EuIn4Ir(102) (Cmcm, no. 63) by ML-r2SCAN -> WF 3.79 eV
As2Mn2Sr (P-3m1, no. 164), neutral Sr-site vacancy (V_Sr), μ_Sr at the Sr-rich limit by ML-r2SCAN -> formation energy 3.76 eV
AlNi6O12Sc (C2, no. 5) by ML-r2SCANh -> formation energy from the elements -1.67 eV/atom
HfRb3Se8Y3 (R-3m, no. 166) by ML-r2SCAN -> effective mass (holes) 0.69 m₀
P4SY5 (Immm, no. 71) by ML-r2SCAN -> shear modulus of elasticity 65 GPa
Na2VPN4 (I-4) by ML-r2SCAN -> estimated energy gap 2.04 eV
LaPt2 (Cmcm, no. 63) by ML-r2SCAN -> shear modulus of elasticity 35.0 GPa
KO6Th2Y (P-3m1, no. 164) by ML-r2SCAN -> shear modulus of elasticity 47.2 GPa
Cd3SnP2Se2 (P-4m2), (001) surface by ML-r2SCAN -> IP 5.41 eV
amorphous Ta2O5–ZrO2 (37 mol% Ta2O5, 63 mol% ZrO2) by ML-r2SCAN+rVV10 (remark: a learned potential made the glass) -> Young's modulus 111 GPa
LaCrSeO6 (R3m) by ML-r2SCAN+U and HSE06 -> high-frequency dielectric constant ε∞ 3.94
CrMg31O32 (P4/mmm, no. 123), temp. 300 K by ML-r2SCAN -> κL (isotopically pure) 24.7 W m⁻¹ K⁻¹
As3Pd4Se5 (R3, no. 146) by ML-r2SCAN -> formation energy from the elements -0.36 eV/atom
HfN8Sn5 (Pm, no. 6) by ML-HSE06 -> formation energy from the elements -0.05 eV/atom
HgRh2Th2 (P4/mbm, no. 127) by ML-r2SCAN -> unscreened plasma frequency 3.70 eV
CaMg2Bi2 (0001) (P-3m1) on a GeO2 (10-10) (P3_121) substrate by ML-r2SCAN+rVV10 with HSE06 band edges -> valence band lineup (CaMg2Bi2 measured from GeO2) 4.71 eV
Rh2O3 (100) (Pbcn) on a GaAs (100) (F-43m) substrate, coincidence cell 2 by ML-r2SCAN+rVV10 with HSE06 band edges -> valence band lineup (Rh2O3 measured from GaAs) -0.86 eV
ZrN (100) (Fm-3m) grown on Ca4Bi2O (001) (I4/mmm), coincidence cell 2 by ML-r2SCAN+rVV10 (remark: this method failed a lab check) -> work of interfacial separation 0.80 J/m^2
AlSb/Zn0.3125Mg0.6875Se on ZnSe(001) by ML-HSE06 with spin–orbit coupling (remark: this method failed a lab check) -> valence band lineup (AlSb measured from Zn0.3125Mg0.6875Se) 2.24 eV
Ca4N9ScZr5 (P-3m1, no. 164) by ML-r2SCAN -> shear modulus of elasticity 133 GPa
W71Co29 glass (at.%) by ML-r2SCAN (remark: a learned potential made the glass) -> density 16.59 g/cc
Au (111)/ZrN (001) interface by ML-r2SCAN+rVV10 (remark: this method failed a lab check) -> work of separation (WoS) 2.45 J/m^2
SnZr2 (Pmmm, no. 47) by ML-r2SCAN -> shear modulus of elasticity 50 GPa
Mg (0001)/SnO2 (110) interface by ML-r2SCAN+rVV10 (remark: this method failed a lab check) -> work of separation (WoS) 2.52 J/m^2
amorphous Ti64Si33Sr3 oxynitride with 8% N by ML-HSE06 (remark: a learned potential made the glass) -> estimated electronic band gap taking tail states into account 3.57 eV
amorphous HfO2–SiO2–TiO2 (66 mol% HfO2, 23 mol% SiO2, 11 mol% TiO2) by ML-r2SCAN (remark: a learned potential made the glass) -> static relative permittivity 14.7
amorphous Si81Ca19 oxynitride with 62% N by ML-r2SCAN with HSE06's shift (remark: a learned potential made the glass; this method failed a lab check) -> estimated Tauc-plot optical bandgap 4.92 eV
BeF2 (10-11) (P3_121) on an Al2O3 (01-12) (R-3c) substrate by ML-r2SCAN+rVV10 with HSE06 band edges -> valence band lineup (BeF2 measured from Al2O3) -2.99 eV
CoP2Si3 (P1, no. 1), P-site vacancy (V_P) by ML-HSE06 (remark: further charges may be stable) -> (0/1+) donor level above the valence band 0.46 eV
amorphous Ge24Si26Te28Se22 (at.%) by an ML model of a learned potential -> density 4.24 g/cc
interface of InAlAs (87.5% In) with In0.0625Al0.4375Ga0.5Sb, strained to AlAs (001) by ML-HSE06 with spin–orbit coupling (remark: this method failed a lab check) -> valence band lineup (In0.875Al0.125As measured from In0.0625Al0.4375Ga0.5Sb) -0.75 eV
a-HfSiO4 covered by Zr, with 2 O/nm² at the interface by ML-r2SCAN (remark: a learned potential made the glass; this method failed a lab check) -> effective work function 3.92 eV